Estimated by a model fitted to DFT

We ran ML-r²SCAN+rVV10 on tetragonal indium bismuthide (001) covered by orthorhombic palladium monogermanide (111) and found that its work of separation is 1.2 J m-2.

When tetragonal Ba₃In₂O₆(001) covered by tantalum nitride (112̄0) (P6̄2m) is calculated with ML-r²SCAN+rVV10 (remark: this method failed a lab check: work of separation), the work of separation is 1.5 J m-2.

We ran ML-r²SCAN+rVV10 on cubic MgAg(110) covered by rhombohedral nickel subsulfide (011̄2) and found that its work of separation is 2.2 J m-2.

We ran ML-r²SCAN+rVV10 on H-phase Ti₂AlN(0001) covered by tetragonal Hf₃Ge(100) and found that its work of separation is 3.8 J m-2.

We ran ML-r²SCAN+rVV10 on ε-ZnO₂H₂(001) covered by hexagonal SrPd₅(112̄1) (remark: this method failed a lab check: work of separation) and found that its work of separation is 1.4 J m-2.

When Pnma BaCO3(101) on I41/amd TiO2(112) is calculated with ML-r²SCAN+rVV10, the work of separation is 0.6 J m-2.

We ran ML-r²SCAN+rVV10 on tetragonal PdHg(110) covered by cubic scandium monosulfide (100) and found that its work of separation is 1.4 J m-2.

When tetragonal thulium oxyiodide (001) covered by cubic AuZn(100) is calculated with ML-r²SCAN+rVV10 (remark: this method failed a lab check: work of separation), the work of separation is 0.6 J m-2.